Values estimated by a neural network for known or invented materials:

Y6Ge3SeTe2 in C2/m / ML-r2SCAN / Im ε_inter at ħω = 5 eV: 8.7
Hf6Ti9FeRh2 in Pmmm / ML-r2SCAN / Im ε_inter at ħω = 5 eV: 8.9
ScTiNb4 in P2/m / ML-r2SCAN / Im ε_inter at ħω = 5 eV: 12.5
Y2Ir3AuAl4 in P-4m2 / ML-r2SCAN / Im ε_inter at ħω = 5 eV: 6.64
Ca3Rh2IrSn3 in P-62m / ML-r2SCAN / Im ε_inter at ħω = 5 eV: 6.14
Nb3V8Mo in P3m1 / ML-r2SCAN / Im ε_inter at ħω = 5 eV: 13.9
Mg2Zr3Ga7Cu in Pmmm / ML-r2SCAN / Im ε_inter at ħω = 5 eV: 10.5
Y2CrFe3 in P63/mmc / ML-r2SCAN / Im ε_inter at ħω = 5 eV: 6.86
Sr2Li5La14Pd3 in P-3m1 / ML-r2SCAN / Im ε_inter at ħω = 5 eV: 3.76
Mg4RuGa3 in Pmm2 / ML-r2SCAN / Im ε_inter at ħω = 5 eV: 6.28
Mg6In4BPd3 in P3m1 / ML-r2SCAN / Im ε_inter at ħω = 5 eV: 3.73
I2ZnAl2 in P4/mbm / ML-r2SCAN / Im ε_inter at ħω = 5 eV: 3.44
MgZr3Al2 in Cmmm / ML-r2SCAN / Im ε_inter at ħω = 5 eV: 7.44
GaPtB in F-43m / ML-r2SCAN / Im ε_inter at ħω = 5 eV: 7.69
Y2Pt3Zn in Fmmm / ML-r2SCAN / Im ε_inter at ħω = 5 eV: 6.62
Hf2SiNiPt2Ga3 in Amm2 / ML-r2SCAN / Im ε_inter at ħω = 5 eV: 11.0